Surrogate-model predictions

- ZnGaInO$_{4}$ in No. 10, (V$_{Ga}$–V$_{In}$) defect complex, compositionally ordered alloy: ML-HSE06 (remark: shallow levels aren't counted) transition level ε(-2/-3) measured down from the CBM 1.29 eV